Estimates, from a fitted model

Each compound, then its ML-estimated microhardness [GPa]
Fe3Sc5O12, 9
Zr3GeC2, 4.1
Na2SnP2S6, 1.0
PtAl0.8415In0.0085Tl0.12Bi0.035, 7.1
Hf3GeC2, 4.7
orthorhombic Sn2Cu (Pbca, #61), 3.2
Si0.02As0.98, 1.8
CoB6, 23
SnCdLi2, 1.6
Nb3Si2, 14
Mg2TbP2, 5.6
La5Sb7Pt2, 2.8
Mg0.95W0.05C2, 4.8
NdCaSrS3, 3.5
Mo3C9Se22, 1.8
Y0.97Ti0.03As, 5.6